Estimated by a model fitted to DFT

Sc₃InN (110) [Pm-3m]/WSi₂ (001) [I4/mmm] was studied in estimated r2SCAN+rVV10, where its work of separation equals 2.91 J/m2.

Ru (10-10) [P6₃/mmc]/BiAlO₃ (11-20) [R3c] was studied in estimated r2SCAN+rVV10 (remark: this method failed a lab check: work of separation), where its work of separation equals 2.27 J/m2.

Within estimated r2SCAN+rVV10, Sc₂C (0001) [P-3m1]/ThRh₃ (111) [Pm-3m] is found to have a work of separation of 3.38 J/m2.

V₃Si (100) [Pm-3n]/V₆Si₅ (010) [Ibam] was studied in estimated r2SCAN+rVV10, where its work of separation equals 4.51 J/m2.

Within estimated r2SCAN+rVV10, PaIr₃ (110) [Pm-3m]/ZnAl₂O₄ (110) [Fd-3m] (remark: this method failed a lab check: work of separation) is found to have a work of separation of 2.2 J/m2.

NbN (10-10) [P-6m2]/Bi₂Te₂S (0001) [R-3m] was studied in estimated r2SCAN+rVV10 (remark: this method failed a lab check: work of separation), where its work of separation equals 0.35 J/m2.

Within estimated r2SCAN+rVV10, ZnGeP₂ (100) [I-42d]/CoAsS (100) [Pca2₁] is found to have a work of separation of 1.19 J/m2.

NdPt₂ (110) [Fd-3m]/MgGeN₂ (010) [Pna2₁] was studied in estimated r2SCAN+rVV10 (remark: this method failed a lab check: work of separation), where its work of separation equals 2.21 J/m2.

Within estimated r2SCAN+rVV10, Cu₂CdGeTe₄ (001) [I-42m]/NaCl (100) [Fm-3m] is found to have a work of separation of 0.23 J/m2.

Y₂C₃ (110) [I-43d]/Pb₂ZrTiO₆ (100) [I4mm] [perovskite (110)] was studied in estimated r2SCAN+rVV10 (remark: this method failed a lab check: work of separation), where its work of separation equals 2.53 J/m2.

Pb (001) in contact with V₂C (110) was studied in estimated r2SCAN+rVV10 (remark: this method has passed no lab check, and failed one on pairs that react), where its work of separation equals 2.08 J/m2.

TmTl (110) [Pm-3m]/Gd₂Sn₂O₇ (110) [Fd-3m] was studied in estimated r2SCAN+rVV10 (remark: this method failed a lab check: work of separation), where its work of separation equals 2.27 J/m2.

Within estimated r2SCAN+rVV10, Pb(001) on MoN(0001) (δ-MoN structure) (remark: this method has passed no lab check, and failed one on pairs that react) is found to have a work of separation of 1.4 J/m2.

Ca (100) [Fm-3m]/IrSi (011) [Pnma] was studied in estimated r2SCAN+rVV10, where its work of separation equals 2.55 J/m2.

Within estimated r2SCAN+rVV10, MnAs (10-11) [P6₃/mmc]/V₃B₂ (100) [P4/mbm] is found to have a work of separation of 3.68 J/m2.

SrUO₄ (01-12) [R-3m]/BaF₂ (111) [Fm-3m] was studied in estimated r2SCAN+rVV10, where its work of separation equals 0.49 J/m2.

WP₂ (010) [Cmc2₁]/Sr₂In₂O₅ (100) [Ima2] was studied in estimated r2SCAN+rVV10 (remark: this method failed a lab check: work of separation), where its work of separation equals 1.72 J/m2.

VNi₃ (101) [I4/mmm]/Pt₂Si (100) [I4/mmm] was studied in estimated r2SCAN+rVV10, where its work of separation equals 4.51 J/m2.

Within estimated r2SCAN+rVV10, P-3m1 PtSe2(0001) on Fm-3m PbSe(111) (remark: this method failed a lab check: work of separation) is found to have a work of separation of 0.29 J/m2.

Fddd TiSi2(001) on Pm-3m TiTc(100) was studied in estimated r2SCAN+rVV10, where its work of separation equals 5.16 J/m2.

Nb₃Se₄ (10-10) [P6₃/m]/SiO₂ (100) [P4₁2₁2] was studied in estimated r2SCAN+rVV10 (remark: this method failed a lab check: work of separation), where its work of separation equals 1.8 J/m2.

Within estimated r2SCAN+rVV10, MoTe₂ (0001) [P6₃/mmc]/SrS (100) [Fm-3m] is found to have a work of separation of 0.36 J/m2.

Within estimated r2SCAN+rVV10, Ta₅B₆ (010) [Cmmm]/MgF₂ (110) [P4₂/mnm] (remark: this method failed a lab check: work of separation) is found to have a work of separation of 0.89 J/m2.

Sn (110) [I4₁/amd]/WSi₂ (001) [I4/mmm] was studied in estimated r2SCAN+rVV10, where its work of separation equals 1.71 J/m2.

Within estimated r2SCAN+rVV10, PtTe (0001) [R-3m]/KDyS₂ (0001) [R-3m] (remark: this method failed a lab check: work of separation) is found to have a work of separation of 0.35 J/m2.

Within estimated r2SCAN+rVV10, P63/mmc Re(0001) on F-43m ZnTe(110) (remark: this method failed a lab check: work of separation) is found to have a work of separation of 1.77 J/m2.

Within estimated r2SCAN+rVV10, P-3m1 CaI2(0001) on Cmc21 Bi2SiO5(100) is found to have a work of separation of 0.18 J/m2.

Within estimated r2SCAN+rVV10, HfTe₃ (001) [P2₁/m]/Nb₂Se (001) [C2/m] is found to have a work of separation of 0.73 J/m2.

MgF₂ (100) [P4₂/mnm]/CaSe (100) [Fm-3m] was studied in estimated r2SCAN+rVV10, where its work of separation equals 0.41 J/m2.

Within estimated r2SCAN+rVV10, Pm-3n Mo3Si(100) on C2/m TaAs2(10-1) is found to have a work of separation of 2.88 J/m2.

Within estimated r2SCAN+rVV10, Cu (111) [Fm-3m]/CaSb₂O₆ (11-20) [P-31m] (remark: this method failed a lab check: work of separation) is found to have a work of separation of 1.85 J/m2.

Within estimated r2SCAN+rVV10, ZrGe₂ (010) [Cmcm]/Cu₃TaSe₄ (110) [P-43m] (remark: this method failed a lab check: work of separation) is found to have a work of separation of 1.01 J/m2.